Estimates, from a fitted model

# ML-estimated stiffness coefficient C33 [GPa]
ErVO3.95N0.05: 300
W4O9: 436
F2: 11.0
Al6TeO12: 416
Ba2I3F7: 59
CaClI: 19.8
Ni0.98Ca0.02O2H2: 64
Ba2LuSbO6: 286